Neural-network predictions (not simulated directly):

crystal & symmetry & functional & heat of formation [eV per atom] \\
\hline
K2Pt4InSn & P-3m1 & ML-r²SCAN & -0.37 \\
Rb2TiGeO4 & I-4 & ML-r2SCAN+U & -2.27 \\
LiZr2O3 & P63/mcm & ML-r²SCAN & -2.82 \\
(N2H6)(C2O2N8) & P3m1 & ML-r2SCAN+rVV10 & -0.12 \\
RbK2BiCl6 & R3 & ML-r2SCAN+rVV10 & -1.89 \\
Cs2Pa3NpO12 & R-3m & ML-r²SCAN & -3.25 \\
Mn4NiHf3O12 & P-1 & ML-r2SCAN+U & -2.76 \\
Sr5AuPt4 & P4/mmm & ML-r²SCAN & -0.79 \\